Machine-learning estimates, not calculations

When tetragonal ZnGa2Te4 (100) deposited on tetragonal Ba4Sb2O (001) is calculated with estimated r2SCAN+rVV10, the work of separation is 0.38 J/m². We ran estimated r2SCAN+rVV10 on P-3m1 Co2AlSi2(0001) on Pm-3m TmAu(110) and found that its work of separation is 2.93 J/m². When monoclinic TaAs2 (20-1) deposited on cubic NaH (100) is calculated with estimated r2SCAN+rVV10 (remark: this method failed a lab check: work of separation), the work of separation is 0.48 J/m². We ran estimated r2SCAN+rVV10 on cubic LiI (110) deposited on tetragonal BaMoO4 (101) and found that its work of separation is 0.42 J/m². When hexagonal Na3Sb (10-10) deposited on orthorhombic CsCuO (100) is calculated with estimated r2SCAN+rVV10, the work of separation is 0.44 J/m². We ran estimated r2SCAN+rVV10 on Li2O (110) (antifluorite structure) covered by Ce (111) (remark: this method failed a lab check: a work of adhesion's change between two substrates) and found that its work of separation is 1.37 J/m². We ran estimated r2SCAN+rVV10 on cubic Mo3Ga (111) deposited on hexagonal Ni3N (0001) and found that its work of separation is 4.51 J/m². We ran estimated r2SCAN+rVV10 on hexagonal La (0001) deposited on orthorhombic NiSi (011) and found that its work of separation is 3.18 J/m². When W (100) [Im-3m] deposited on cubic LaBi (100) is calculated with estimated r2SCAN+rVV10, the work of separation is 2.25 J/m². We ran estimated r2SCAN+rVV10 on cubic ThRh3 (111) deposited on orthorhombic RuP2 (010) (remark: this method failed a lab check: work of separation) and found that its work of separation is 4.23 J/m². We ran estimated r2SCAN+rVV10 on hexagonal ZrNi3 (10-10) deposited on trigonal Ti6O (0001) and found that its work of separation is 5.11 J/m². When W (111) [Im-3m] deposited on hexagonal Be (0001) is calculated with estimated r2SCAN+rVV10, the work of separation is 4.15 J/m².